Formula, Symmetry, Case, Method, Site-exchange energy for two neighboring atoms [eV]
Ac₂Y₃Ni₂Ge₅, "R-3m, no. 166", "interchange of one Ni atom and one Ge atom, charge: 0", ML-r²SCAN, 1.15
TaW₇, "P4/mmm, no. 123", "interchange of one Ta atom and one W atom, charge: 0", ML-r²SCAN, -0.04
Ir₅Si₃, "I4/mcm, no. 140", "interchange of one Ir atom and one Si atom, charge: 0", ML-r²SCAN, 2.13
BaMg3Ge, P4/nmm, "Mg and Ge on each other's sites, charge: 0", ML-r²SCAN, 1.10
Li2Th(PO4)2, C2/c, "Li and Th on each other's sites, charge: 0", ML-r²SCAN, 2.34
Pd₃Te₂, "Cmcm, no. 63", "interchange of one Pd atom and one Te atom, charge: 0", ML-r²SCAN, 2.12
TaCoGa₂, "P4/mmm, no. 123", "interchange of one Co atom and one Ga atom, charge: 0", ML-r²SCAN+rVV10, 1.19
CsNa₂TlSiO₄, "Ima2, no. 46", "interchange of one Si atom and one Na atom, charge: 0", ML-r²SCAN, 3.76
ScGa₈P₃N₁₄, "Cm, no. 8", "interchange of one Ga atom and one Sc atom, charge: 0", ML-r²SCAN, -0.45
La₃In₄Ga₂Ge₄Pt₂Au₂, "P1, no. 1", "interchange of one Ge atom and one Pt atom, charge: 0", ML-r²SCAN, 0.49
RaHf₃P₂O₄, "R3, no. 146", "interchange of one P atom and one O atom, charge: 0", ML-r²SCAN, 3.21
orthorhombic indium(III) molybdate, -, "interchange of one In atom and one Mo atom, charge: 0", ML-r²SCAN, 4.96
hafnium(IV) oxynitrate (HfO(NO₃)₂), "P2₁/m, no. 11", "interchange of one O atom and one Hf atom, charge: 0", ML-r²SCAN, 8.32
Ti5Pb4, Pnma, "Pb and Ti on each other's sites, charge: 0", ML-r²SCAN, 1.79
Cu₃NiAl₂O, "Fd-3m, no. 227", "interchange of one Al atom and one Ni atom, charge: 0", ML-r²SCAN, 1.60
Sr₃La₃Al₂₂, "P321, no. 150", "interchange of one Al atom and one Sr atom, charge: 0", ML-r²SCAN, 2.35
Zn₂Ga₅, "P6₃/mmc, no. 194", "interchange of one Ga atom and one Zn atom, charge: 0", ML-r²SCAN, 0.09
SrTiSi₂O₇, "Cmcm, no. 63", "interchange of one Si atom and one Ti atom, charge: 0", ML-r²SCAN, 2.49
BaSrGa4O8, Imm2, "Ba and Sr on each other's sites, charge: 0", ML-r²SCAN, 0.49
Mg₅Al₂₂, "Fdd2, no. 43", "interchange of one Al atom and one Mg atom, charge: 0", ML-r²SCAN, 0.15
Zr₄CoSi, "P4/mcc, no. 124", "interchange of one Co atom and one Si atom, charge: 0", ML-r²SCAN, 0.49
Y₅Ge₂O₁₂, "C2/m, no. 12", "interchange of one Ge atom and one Y atom, charge: 0", ML-r²SCAN, 2.57
PtScPd₂, "P4/mmm, no. 123", "interchange of one Pt atom and one Sc atom, charge: 0", ML-r²SCAN, 2.19
Yb₂Ti₂B₂WO₁₃, "P-1, no. 2", "interchange of one Yb atom and one W atom, charge: 0", ML-r²SCAN, 3.29
ScZnAl, "Pnma, no. 62", "interchange of one Al atom and one Sc atom, charge: 0", ML-r²SCAN, 1.96
bismuth scandium oxide (BiScO₃), "R3c, no. 161", "interchange of one Bi atom and one Sc atom, charge: 0", ML-r²SCAN+U, 1.67
La₈Hf₃TaCo₄, "Pnma, no. 62", "interchange of one Hf atom and one La atom, charge: 0", ML-r²SCAN, 0.82
FeSi₃, "Cmcm, no. 63", "interchange of one Fe atom and one Si atom, charge: 0", ML-r²SCAN, 2.78
HfTi₂Pd₂, "I4/mmm, no. 139", "interchange of one Pd atom and one Ti atom, charge: 0", ML-r²SCAN, 1.16
Cu₄SiP₈, "I4₁/a, no. 88", "interchange of one Cu atom and one P atom, charge: 0", ML-r²SCAN+rVV10, 2.48
Ag₃In₄S₈, "Cm, no. 8", "interchange of one Ag atom and one In atom, charge: 0", ML-r²SCAN, 0.07
CdAs, Pbca, "As and Cd on each other's sites, charge: 0", ML-r²SCAN, 2.20